Estimates, from a fitted model

For each compound: ML-estimated band gap [eV]; ML-estimated optical dielectric constant; ML-estimated Debye temperature θ_D [kelvin]; ML-estimated highest optical phonon frequency [cm-1]
Pr2GeTe5: 0.45, 13.5, 190, 199
GaKS4Si: 3.9, 4.16, 250, 563
Ba2GdSe6Ta: 1.2, 8.2, 200, 250
Si0.9Ge0.1O2: 7.7, 2.41, 550, 1189
ZnAg0.1Cu1.9SiTe4 [I-4]: 1.4, 9.5, 230, 351
BrCaCd7Se5: 1.5, 6.7, 180, 218
Be3P3Pr [P63/mmc]: 0.45, 11.3, 510, 598
Bi1.7Ge0.3S3: 1.1, 12.4, 200, 347